formula & space group & functional & transverse sound speed [km/s] \\
\hline
Pr2Si6Sn3 & P-62m & ML-r²SCAN & 2.17 \\
Na2Sr3Si4Pd8 & P6/mmm & ML-r²SCAN & 2.25 \\
Sr6ScGa(BO3)6 & R-3 & ML-r²SCAN & 3.53 \\
Zr$_8$Fe$_6$Co$_4$Ag & #123 & ML-r²SCAN & 2.67 \\
V$_2$Y$_4$Al$_3$ & #164 & ML-r²SCAN & 3.09 \\
AgPdTe$_2$ & #51 & ML-r²SCAN & 1.49 \\
La$_6$AgAl & #139 & ML-r²SCAN & 1.67 \\
LiMo$_2$ & #139 & ML-r²SCAN & 2.87 \\
PtZn$_6$Al$_5$ & #12 & ML-r²SCAN & 2.54 \\
Re2MnO5 & Pnma & ML-r2SCAN+U & 3.04 \\
Hf2ZrPdCu2Al3 & Amm2 & ML-r²SCAN & 3.07 \\
Ga$_2$PdAl & #11 & ML-r²SCAN & 2.17 \\
Zr$_3$Ta$_3$Nb$_3$Cr$_3$N$_2$ & #164 & ML-r²SCAN & 2.96 \\
Sc$_3$PtSn$_3$Ge$_2$ & #2 & ML-r²SCAN & 1.81 \\
CaY$_4$ZnSe$_4$S$_4$ & #10 & ML-r2SCAN+rVV10 & 2.71 \\
Ba3BiTe4 & Pmn21 & ML-r2SCAN+rVV10 & 1.57 \\